Estimates for ideal, clean interfaces

Compound, Theory, Remark, Work of separation [J/m²]
rhombohedral KLaO₂(0001)/β-Mg₂Si(111), surrogate r2SCAN+rVV10, -, 0.2
tetragonal dicobalt boride (211)/hexagonal chromium aluminum carbide (0001), surrogate r2SCAN+rVV10, -, 5.51
hexagonal InGaO₃(112̄0)/cubic zinc gallate (100), surrogate r2SCAN+rVV10, -, 2.45
cubic LaMg(110)/cubic zinc aluminate (100), surrogate r2SCAN+rVV10, this method failed a lab check: work of separation, 2.97
hexagonal copper(II) sulfide (0001)/tetragonal tungsten trioxide (001), surrogate r2SCAN+rVV10, this method failed a lab check: work of separation, 0.71
η′-Cu₆Sn₅(001)/hexagonal LaCu₂(101̄1), surrogate r2SCAN+rVV10, -, 2.33
R-3 SbI3(0001) on P42/nmc ZrO2(101), surrogate r2SCAN+rVV10, -, 0.34
copper(111) bonded to lead(II) oxide (001), surrogate r2SCAN+rVV10, this method failed a lab check: a work of adhesion's change between two substrates, 0.77
silver(111) bonded to rhenium trioxide (110), surrogate r2SCAN+rVV10, "this method has passed no lab check, and failed one on pairs that react", 0.67
P21/m Nb2Se3(10-1) on F-43m BN(110), surrogate r2SCAN+rVV10, this method failed a lab check: work of separation, 0.34
fcc copper(111)/hexagonal Ta₃AlC₂(0001), surrogate r2SCAN+rVV10, -, 4.33